A fitted model's guesses for possibly hypothetical materials (not calculations):

Sr2ScGaSe5 [Cmc21] | ML-r²SCAN+rVV10 | distance to the next conduction band: 0.23 eV
C10H10Cl8O2Sn [P-1] | ML-r²SCAN+rVV10 | distance to the next conduction band: 0.19 eV
Al2PAs [P-4m2] | ML-r²SCAN+rVV10 | distance to the next conduction band: 0.37 eV
Na2LiGaF6 [P21/c] | ML-r2SCAN | distance to the next conduction band: 1.47 eV
C13H16O4S [P21] | ML-r²SCAN+rVV10 | distance to the next conduction band: 0.01 eV
SrBa3Ti4O12 [Pm] | ML-r2SCAN | distance to the next conduction band: 0.03 eV
B7H9FO2 [C2/c] | ML-r²SCAN+rVV10 | distance to the next conduction band: 0.03 eV
Ag2Si(PO4)2 [P-3] | ML-r2SCAN | distance to the next conduction band: 2.31 eV
C12H11NI2S [P-1] | ML-r²SCAN+rVV10 | distance to the next conduction band: 0.10 eV
CsRb2TlCl4 [P1] | ML-r²SCAN+rVV10 | distance to the next conduction band: 0.58 eV
TiPb2Se6 [C2/m] | ML-r²SCAN+rVV10 | distance to the next conduction band: 0.33 eV
RbPTeO6 [P312] | ML-r2SCAN | distance to the next conduction band: 2.52 eV